Estimated by a model fitted to DFT

At the ML-predicted r2SCAN+rVV10 level, P6/mmm YB2(11-20) on top of Pnnm CrB4(101) shows a work of separation of 3.52 J/m².
According to ML-predicted r2SCAN+rVV10, P63/mmc Ho(0001) on top of Pm-3m SrTl(111) has a work of separation of 1.82 J/m².